Surrogate-model predictions

With ML-estimated r²SCAN+rVV10, we obtain for PtAs2(100) with an AlInAs2(100) [zincblende (110)] overlayer a W_sep of 1.46 J/m2. With ML-estimated r²SCAN+rVV10, we obtain for Zr(0001) on top of cubic perovskite-type KMgF3(110) (remark: this method failed a lab check: a work of adhesion's change between two substrates) a W_sep of 0.96 J/m2. With ML-estimated r²SCAN+rVV10, we obtain for Li3Sb(111) with a HoRh(111) overlayer (remark: this method failed a lab check: work of separation) a W_sep of 1.86 J/m2. With ML-estimated r²SCAN+rVV10, we obtain for P6/mmm NdGa2(0001) on Fm-3m HfO2(110) (remark: this method failed a lab check: work of separation) a W_sep of 1.9 J/m2. With ML-estimated r²SCAN+rVV10, we obtain for Mo(110) on top of aluminium diboride-type YB2(10−11) (remark: this method has passed no lab check, and failed one on pairs that react) a W_sep of 3.45 J/m2. With ML-estimated r²SCAN+rVV10, we obtain for BaPdS2(010) with a Nb3B4(001) overlayer (remark: this method failed a lab check: work of separation) a W_sep of 2.15 J/m2. Calculations on Pnma Cr3C(010) on Pm-3m MgAg(110) with ML-estimated r²SCAN+rVV10 yield a W_sep of 3.37 J/m2. Calculations on CuInS2(110) with a SrRuO3(100) overlayer with ML-estimated r²SCAN+rVV10 (remark: this method failed a lab check: work of separation) yield a W_sep of 1.29 J/m2.